Output of a DFT surrogate for known or invented materials (not first-principles results).

Calculations on an orthorhombic CuSbS₂(001)/rhombohedral RbPrSe₂(10-14) stack, lattice match 2 with ML-r2SCAN+rVV10 (remark: this method failed a lab check) yield a work of separation per unit area of 0.49 J/m2.